Machine-learning estimates for known or invented materials:

Task: estimate the ML-hybrid DFT (HSE06) result for the Cu2Mn(AsO4)2 (100) surface [P-1] (from the bulk band edges).
Answer: valence band maximum below the vacuum level 7.69 eV

Q: What does ML-DFT (r2SCAN) give for the RbSr2MgB3O8 (11-20) surface [P-6m2] (from the bulk band edges)?
A: The valence band maximum below the vacuum level is 4.32 eV.

Task: estimate the ML-r²SCAN+U result for the LaCr3O6 (001) surface [Cmcm] (from the bulk band edges).
Answer: valence band maximum below the vacuum level 3.02 eV

Task: estimate the ML-hybrid DFT (HSE06) result for the AgBe2GaS4 (110) surface [I-42m] (from the bulk band edges).
Answer: valence band maximum below the vacuum level 6.51 eV

Q: What does ML-r²SCAN+U give for the (010) surface of Na3Mn2SbO6 [C2/m] (from the bulk band edges)?
A: The valence band maximum below the vacuum level is 3.91 eV.

Q: What does ML-r²SCAN+rVV10 give for the Li2MgSnS4 (010) surface [Pmn2_1] (from the bulk band edges)?
A: The valence band maximum below the vacuum level is 6.44 eV.

Task: estimate the ML-hybrid DFT (HSE06) result for the K2PbI2O7 (101) surface [P-1] (from the bulk band edges).
Answer: valence band maximum below the vacuum level 5.95 eV

Task: estimate the ML-hybrid DFT (HSE06) result for the Sc2GeO4 (012) surface [Pnma] (from the bulk band edges).
Answer: valence band maximum below the vacuum level 5.83 eV

Task: estimate the ML-hybrid DFT (HSE06) result for the (10-1) surface of NaBaPS4 [P21/m] (from the bulk band edges).
Answer: valence band maximum below the vacuum level 5.43 eV

Q: What does ML-hybrid DFT (HSE06) give for the (110) surface of Cs2PbGeBr6 [Fm-3m] (from the bulk band edges)?
A: The valence band maximum below the vacuum level is 5.07 eV.

Task: estimate the ML-hybrid DFT (HSE06) result for the IrSi3As3 (110) surface [Ia-3d] (from the bulk band edges).
Answer: valence band maximum below the vacuum level 5.27 eV

Q: What does ML-hybrid DFT (HSE06) give for the (10-1) surface of C8F8Br2CoN2O2 [C2/c] (from the bulk band edges)?
A: The valence band maximum below the vacuum level is 6.85 eV.

Q: What does ML-hybrid DFT (HSE06) give for the BeSiO3 (010) surface [C2/c] (from the bulk band edges)?
A: The valence band maximum below the vacuum level is 8.91 eV.

Q: What does ML-hybrid DFT (HSE06) give for the InP7 (100) surface [Pbcm] (from the bulk band edges)?
A: The valence band maximum below the vacuum level is 5.35 eV.

Task: estimate the ML-r²SCAN+U+rVV10 result for the (0001) surface of CoI2 [R-3m] (from the bulk band edges).
Answer: valence band maximum below the vacuum level 6.28 eV

Q: What does ML-DFT (r2SCAN) give for the (010) surface of SrSb8O14 [Pbam] (from the bulk band edges)?
A: The valence band maximum below the vacuum level is 5.62 eV.

Task: estimate the ML-hybrid DFT (HSE06) result for the CaMgRh2O5 (021) surface [Cmcm] (from the bulk band edges).
Answer: valence band maximum below the vacuum level 5.71 eV

Q: What does ML-hybrid DFT (HSE06) give for the (010) facet of RbBr (rubidium bromide) [Cmcm] (from the bulk band edges)?
A: The valence band maximum below the vacuum level is 6.31 eV.

Task: estimate the ML-DFT (r2SCAN) result for the (11-1) facet of Al6O8(O2) [C2/m] (from the bulk band edges).
Answer: valence band maximum below the vacuum level 7.82 eV

Task: estimate the ML-DFT (r2SCAN) result for the MoB2O6 (1-31) surface [P1] (from the bulk band edges).
Answer: valence band maximum below the vacuum level 8.75 eV

Task: estimate the ML-DFT (r2SCAN) result for the (010) facet of Cu3VO4 (copper(I) vanadate) [Pnnm] (from the bulk band edges).
Answer: valence band maximum below the vacuum level 5.19 eV

Q: What does ML-hybrid DFT (HSE06) give for the RaHf(PO4)2 (001) surface [C2/m] (from the bulk band edges)?
A: The valence band maximum below the vacuum level is 5.44 eV.

Task: estimate the ML-hybrid DFT (HSE06) result for the (132) surface of NdNiB3O7 [Cmme] (from the bulk band edges) (remark: 4f levels left out).
Answer: valence band maximum below the vacuum level 7.75 eV

Q: What does ML-hybrid DFT (HSE06) give for the Mg3In2P4 (100) surface [Pnnm] (from the bulk band edges)?
A: The valence band maximum below the vacuum level is 4.85 eV.

Q: What does ML-DFT (r2SCAN) give for the Ra3MgNb2O9 (0001) surface [P-3m1] (from the bulk band edges)?
A: The valence band maximum below the vacuum level is 4.03 eV.

Task: estimate the ML-hybrid DFT (HSE06) result for the CaGe2B2O8 (001) surface [P-1] (from the bulk band edges).
Answer: valence band maximum below the vacuum level 8.57 eV

Task: estimate the ML-hybrid DFT (HSE06) result for the MoPoTe (10-13) surface [P6_3mc] (from the bulk band edges).
Answer: valence band maximum below the vacuum level 4.92 eV

Task: estimate the ML-DFT (r2SCAN) result for the (110) facet of manganotapiolite (manganese tantalate) (from the bulk band edges).
Answer: valence band maximum below the vacuum level 6.66 eV

Q: What does ML-r²SCAN+rVV10 give for the SrAgYTe3 (100) surface [P2_1/m] (from the bulk band edges)?
A: The valence band maximum below the vacuum level is 5.11 eV.

Q: What does ML-r²SCAN+rVV10 give for the (110) surface of CaSn2S4 [Ama2] (from the bulk band edges)?
A: The valence band maximum below the vacuum level is 5.78 eV.

Q: What does ML-DFT (r2SCAN) give for the NaCe3GeS7 (11-20) surface [P6_3] (from the bulk band edges)?
A: The valence band maximum below the vacuum level is 4.24 eV.

Q: What does ML-r²SCAN+U give for the (110) surface of Tl5MnO4 [Pmn21] (from the bulk band edges)?
A: The valence band maximum below the vacuum level is 4.36 eV.